Estimated by a model fitted to DFT

* 4H-SiC, complex formed by a vanadium-on-Si substitution and a Zn-on-C substitution: ML-hybrid DFT (HSE06) (remark: shallow levels aren't counted) transition level above valence band (+2/+1) 0.14 eV
* wurtzite GaN (No. 186), C_Ga-F_N associate: ML-predicted hybrid DFT (HSE06) (remark: shallow levels aren't counted) transition level above valence band (+1/0) 3.17 eV
* α-Al₂O₃, N_O-Fᵢ associate: ML-predicted hybrid DFT (HSE06) (remark: shallow levels aren't counted) transition level above valence band (+3/+2) 0.63 eV
* HfZrO4 (Pc), As on Hf's site next to I on O's site, an ordered alloy: estimated hybrid DFT (HSE06) (remark: shallow levels aren't counted) transition level below conduction band (+2/0) 2.28 eV
* monoclinic ZrO₂ (No. 14), As_Zr-I_O associate: surrogate hybrid DFT (HSE06) (remark: shallow levels aren't counted) transition level below conduction band (+2/0) 2.21 eV
* wurtzite BeO, Re diffusing interstitially, 1+ charge state: estimated hybrid DFT (HSE06) migration barrier 1.87 eV
* GeO2 (P42/mnm), Fe migration by the interstitial mechanism, rutile, charge +2: surrogate DFT (r2SCAN) migration barrier 1.07 eV
* cubic BN (No. 216), C_N-I_N associate: surrogate hybrid DFT (HSE06) binding energy (positive if they attract) (Fermi level at the conduction band's bottom) 0.47 eV
* diamond-cubic Ge (No. 227), Mg_Ge-Va_Ge associate: estimated hybrid DFT (HSE06) binding energy (positive if they attract) (Fermi level at the conduction band's bottom) 0.35 eV
* bixbyite In₂O₃, As_O-Zn_In associate: ML-hybrid DFT (HSE06) binding energy (positive if they attract) (As_O(+5) + Zn_In(0) → As_O–Zn_In(+5)) 2.81 eV
* cubic MgO (No. 225), Ag_Mg-P_O associate: ML-estimated hybrid DFT (HSE06) (remark: shallow levels aren't counted) transition level above valence band (+1/0) 1.89 eV
* monoclinic HfO₂, Ni diffusing interstitially, 1+ charge state: surrogate hybrid DFT (HSE06) migration barrier 2.66 eV